Surrogate-model predictions

Compound, Theory, Remark, Work of separation [J/m²]
TiGa3(001) on a Li(100) substrate, estimated r²SCAN+rVV10, -, 2.09
Zr2Se(100) on a Nb5B6(010) substrate, estimated r²SCAN+rVV10, -, 2.82
Pbcn W2C(010) on Pm-3m NdCd(110), estimated r²SCAN+rVV10, -, 3.52
Rb2Se3(110) on a CdCl2(0001) substrate, estimated r²SCAN+rVV10, -, 0.22
Y4C5(110) on a SiO2(110) (I-42d) substrate, estimated r²SCAN+rVV10, this method failed a lab check: work of separation, 2.25
Tl(10-10) on a ThTe(110) substrate, estimated r²SCAN+rVV10, -, 1.07
TiSi2(010) (Cmcm) on an In2O3(100) substrate, estimated r²SCAN+rVV10, this method failed a lab check: work of separation, 2.49
TmMg(100) on an Y2BiO2(101) substrate, estimated r²SCAN+rVV10, -, 2.29
Zn(0001) in contact with MgTiO3(0001), estimated r²SCAN+rVV10, this method failed a lab check: a work of adhesion's change between two substrates, 0.71
I4/mmm TaNi2(110) on Pmmn Cu3Al(100), estimated r²SCAN+rVV10, -, 4.08
Be(0001) in contact with Si-ended Ti3SiC2(0001), estimated r²SCAN+rVV10, "this method has passed no lab check, and failed one on pairs that react", 2.56
P4/mbm Ta3B2(100) on P21/c TaON(11-1), estimated r²SCAN+rVV10, this method failed a lab check: work of separation, 3.58